Surrogate-model predictions for known or invented materials

crystal, space group, theory, predicted E_gap [eV]
NaCuSe, #62, ML-HSE, 1.98
Cs2Li2IrO4, #2, ML-HSE, 2.34
TaMnAg4Se5, #62, ML-HSE, 0.31
Rh2PdSi, #63, ML-HSE, 0.00
CuHgPS4, #33, ML-HSE, 2.19
InPF6, R-3, ML-HSE, 5.80
K4Ca5Ce5Tl6Te20, Cmcm, ML-HSE, 0.12
SrCa2MoP4, #61, ML-HSE, 1.21
Sb2GaO4F, I-4m2, ML-HSE, 2.63
Hg14InGa3O20, #6, ML-HSE, 1.20
Li2V4O11, #12, ML-HSE, 3.10
Li6MgO4, #74, ML-HSE, 6.12
Cu15TiMo8S32, #10, ML-HSE, 0.00
TlCuZrS3, #63, ML-DD-RSH-CAM with spin-orbit coupling, 1.54
Na8TiAs3P, #216, ML-HSE06 with spin-orbit coupling, 1.86
IrAsP, #61, ML-HSE, 1.39